Approximate values from a learned model for possibly hypothetical materials (not calculations):

We ran ML-r2SCAN+U shifted to the HSE06 gap on Sr2RaV2F11 (P32) and found that its absorption threshold for vertical transitions at α = 10 μm⁻¹ is 2.5 eV.